At the ML-r2SCAN meta-GGA level, Ga3Al2Mg (Immm) shows a maximum plasma frequency of 9.1 eV.

According to ML-r2SCAN meta-GGA, GaSi4N2Ni (P3m1) has a maximum plasma frequency of 4.2 eV.

At the ML-r2SCAN meta-GGA level, Ir3Cu3In2 (P4mm) shows a maximum plasma frequency of 4.4 eV.

At the ML-r2SCAN meta-GGA level, SnAgSb3Te4S4 (P3m1) shows a maximum plasma frequency of 1.4 eV.